Estimates, from a fitted model

ML-estimated band gap [eV]:
Hg3Bi2S1.92O0.08Cl8 3.24
HoClS (space group P4/nmm) 3.53
EuBi2I0.85Br0.15O4 1.91
B11.05Ga1.95C2 1.76
KSiYS4 3.63
NaF2 3.39
TeP2H16C6Br2 (space group C2/c) 3.28
Tl0.9Rb0.1ErSe2 1.54